The numbers that follow are not calculations or measurements: all are machine-learned estimates of what the specified method would give. Some random noise has been added.

With exchange and correlation described by ML-estimated HSE06, the association energy (energy released on pairing, with all species neutral) for a single W atom replacing Ge next to Na on a host lattice site in germanium is about 1.7 eV.
The value we adopt for the ML-estimated HSE06 neutral binding energy (referenced to the two isolated neutral defects, positive if pairing is favoured) of one Sc atom in an interstitial position and Cd at a site normally held by Ge in adjacent positions in the SiGe (F-43m) lattice is about 2.6 eV.
Here the overall binding energy for the dopant-decorated vacancy TeNV in Ge (Fd-3m) (remark: all defects neutral) is given by ML-estimated HSE06 as about 4.2 eV.
For Ge (Fd-3m) with a single W interstitial sitting right next to Zn occupying one Ge site, the binding energy (drop in energy from two distant neutral defects to one neutral pair) at the ML-estimated HSE06 level of theory is 1.53 eV.
Method: ML-estimated HSE06; property: defect-defect binding energy; structure: the nearest-neighbour pair of interstitial Ta and Cu on the Si sublattice in silicon (remark: all defects neutral); value: 2.3 eV.
Entry for Fe at an interstitial site with a single Mn interstitial as its nearest neighbour in germanium: ML-estimated HSE06 defect binding energy (pair and separate parts all uncharged, positive means bound) = about 1.7 eV.
The value we adopt for the ML-estimated HSE06 association energy (energy released on pairing, with all species neutral) of a complex of the Zn_Ge substitutional defect and H substituting for Ge at nearest-neighbour separation in SiGe, ordered as zinc blende (the real alloy is random) is 1.10 eV.
